Surrogate-model predictions

With estimated hybrid DFT (HSE06), we obtain for Cl on O's site next to Na on Zr's site in monoclinic ZrO2 (P21/c) a binding energy (n-type limit, E_F = E_c, positive means attraction) of 1.14 eV.

Calculations on Te on O's site next to interstitial K in monoclinic HfO2 (P21/c) with ML-hybrid DFT (HSE06) yield a binding energy (neutral defects, positive means attraction) of 0.49 eV.

With ML-estimated hybrid DFT (HSE06), we obtain for interstitial Nb (Nb_i) diffusion in 4H-silicon carbide (q = +4) a migration barrier of 2.31 eV.

With ML-hybrid DFT (HSE06), we obtain for Al on Ga's site next to Fe on Ga's site in beta-Ga2O3 (C2/m) (remark: shallow levels aren't counted) a (+/0) CTL above the VBM of 0.67 eV.

With estimated hybrid DFT (HSE06), we obtain for As on Al's site next to Y on Al's site in θ-Al2O3 (C2/m) a binding energy (As_Al^{0} + Y_Al^{0} -> (As_Al-Y_Al)^{0}, positive means attraction) of 0.21 eV.

With estimated hybrid DFT (HSE06), we obtain for copper at the cerium position adjacent to copper at the cerium position in ceria (CeO2) (remark: shallow levels aren't counted) a (4−/5−) CTL above the VBM of 2.4 eV.

Calculations on interstitial Te (Te_i) diffusion in zircon-type ZrSiO4 (q = +2) with surrogate DFT (r2SCAN) yield a migration barrier of 0.75 eV.

With ML-hybrid DFT (HSE06), we obtain for a Li–N defect pair (Li_Si–N_O) in α-quartz silica (remark: shallow levels aren't counted) a (2−/3−) CTL above the VBM of 5.76 eV.

With ML-estimated hybrid DFT (HSE06), we obtain for Sc on Ga's site next to interstitial Ni in wurtzite GaN (P63mc) (remark: shallow levels aren't counted) a (+/0) CTL above the VBM of 1.86 eV.

Calculations on Br on N's site next to interstitial H in beta-Si3N4 (P63/m) with ML-estimated hybrid DFT (HSE06) yield a binding energy (neutral defects, positive means attraction) of 2 eV.

With ML-hybrid DFT (HSE06), we obtain for a Ti–H defect pair (Ti_Al–H_i) in aluminum nitride (remark: shallow levels aren't counted) a (0/−) CTL above the VBM of 4.36 eV.

Calculations on an Ag–N defect pair (Ag_Si–N_i) in silicon with ML-estimated hybrid DFT (HSE06) yield a binding energy (n-type limit, E_F = E_c, positive means attraction) of 1.16 eV.

With ML-predicted hybrid DFT (HSE06), we obtain for a Si–Sr defect pair (Si_Hf–Sr_Si) in hafnium silicate (No. 141) (remark: shallow levels aren't counted) a (2+/+) CTL above the VBM of 0.68 eV.

Calculations on Y on Ga's site next to a vacancy of Ga in zinc-blende GaAs (F-43m) with surrogate hybrid DFT (HSE06) (remark: shallow levels aren't counted) yield a (2−/3−) CTL above the VBM of 0.72 eV.

With surrogate hybrid DFT (HSE06), we obtain for Cu migration by the interstitial mechanism in HfZrO4 (Pc) (ordered ferroelectric, charge +1) a migration barrier of 1.16 eV.

Calculations on a B–In defect pair (B_Be–In_Be) in wurtzite beryllium oxide (No. 186) with ML-estimated hybrid DFT (HSE06) (remark: shallow levels aren't counted) yield a (0/2−) CTL below the CBM of 2.04 eV.